Estimated by a model fitted to DFT

When a BaZnF₄(010)/NdPdBi(110) stack is calculated with estimated r2SCAN+rVV10, the work of separation (WoS) is 0.77 J/m^2.
When a Pt₂Te₃(0001)/hexagonal C(0001) stack is calculated with estimated r2SCAN+rVV10, the work of separation (WoS) is 0.3 J/m^2.
When Pm-3m LaPb3(100) on P4/mbm Nb3B2(100) is calculated with estimated r2SCAN+rVV10, the work of separation (WoS) is 2.31 J/m^2.
We ran estimated r2SCAN+rVV10 on a Ti₂O₃(11-20)/Ag₃Sn(001) stack and found that its work of separation (WoS) is 1.04 J/m^2.